All results below come from a machine-learned surrogate that estimates what the named method would give; none is a calculation or measurement. Some random noise has been added.

ML-predicted r2SCAN puts the work of separation for NiAl(110)/WB(110) (α-MoB structure) with C at an areal density of 5.4 nm^-2 between film and substrate (remark: not checked against measurements) at 2.54 J/m².
With ML-predicted r2SCAN+rVV10, the interfacial work of separation (both surfaces relaxed, impurity retained by the one that binds it more strongly) for the Ga(010)/4H-type SiC(11-20) junction incorporating an amount of H equivalent to 1.75 ML (remark: this method failed its lab check) is 1.20 J/m².
Method: ML-predicted r2SCAN; property: work of separation (relaxed, with the impurity staying on whichever surface gives the lower energy); structure: a layer of Nb(110) on a substrate of PtCoO2(01-12) (delafossite structure) with S at 1.06 monolayer coverage sandwiched between them (remark: not checked against measurements); value: 0.47 J/m2.
What does ML-predicted r2SCAN give for the relaxed work of separation of an interface holding Mg at 7.8 atoms per nm² between Cu(001) and C-ended WC(0001) (tungsten carbide structure) (remark: not checked against measurements)? 2.1 J/m2.
Based on ML-predicted r2SCAN+rVV10, the relaxed work of separation (impurity left on the energetically preferred surface) for Al3Sc(111) on rock salt-type HfC(001) with H at 10.5 atoms per nm² between them (remark: this method has passed no lab check, and failed one on pairs that react) is estimated at about 1.40 J/m².
System: anti-anatase-type Mo2N(001) coated with Cu(111), with 7.4e14 Cl atoms per square centimetre at the boundary (remark: not checked against measurements); functional: ML-predicted r2SCAN; work of separation (relaxed separated slabs minus the joined interface, per unit area, with the impurity on its preferred side): 0.3 J/m².
With the ML-predicted r2SCAN functional, the work of separation after relaxation for a film of Ag(111) on B-ended aluminium diboride-type TaB2(0001) with Al impurities at 1.2e15 cm⁻² at the interface (remark: not checked against measurements) works out to 2.0 J/m².
ML-predicted r2SCAN puts the relaxed work of separation (cost per unit area of detaching the film, with the impurity on the more favourable face) for Sr-ended SrHfO3(010) (orthorhombic perovskite structure) covered first with O at an areal density of 4.0 nm^-2 and then with Ti(0001) (remark: not checked against measurements) at about 1.7 J/m2.
Checked the ML-predicted r2SCAN separation energy per unit area (after relaxation, impurity kept on the side that minimizes the energy) for Ce(111) bonded to ZrC(001) (rock salt structure) with an amount of N equivalent to 1.25 ML in between (remark: not checked against measurements) and got about 1.06 J/m².
Note on the Cu(111)/lithium niobate-type LiTaO3(10-10) junction incorporating 7.1 atoms of H per square nanometre (remark: not checked against measurements): work of separation (relaxed separated slabs minus the joined interface, per unit area, with the impurity on its preferred side) with ML-predicted r2SCAN is 0.24 J/m².
Going by ML-predicted r2SCAN+rVV10, the relaxed separation work (lower of the values for leaving the impurity on the film or on the substrate) for FeB-type HfSi(210) covered first with N at an areal density of 4.7 nm^-2 and then with Sn(100) (remark: this method has passed no lab check, and failed one on pairs that react) should be 1.2 J/m².
Property: relaxed separation work (lower of the values for leaving the impurity on the film or on the substrate); system: Al3Sc(111) in contact with rhombohedral oxyfluoride-type YOF(0001) across an interface containing a sheet density of 4.6e14 Cl atoms per cm² (remark: not checked against measurements); ML-predicted r2SCAN value: 0.2 J/m2.
With the ML-predicted r2SCAN+rVV10 functional, the relaxed adhesion energy (work per area to split the interface, minimized over which surface keeps the impurity) for baddeleyite-type HfO2(001) coated with W(110), with 4.4 Cl atoms per square nanometre at the boundary (remark: this method failed a lab check: a work of adhesion's change between two substrates) works out to about 0.36 J/m².
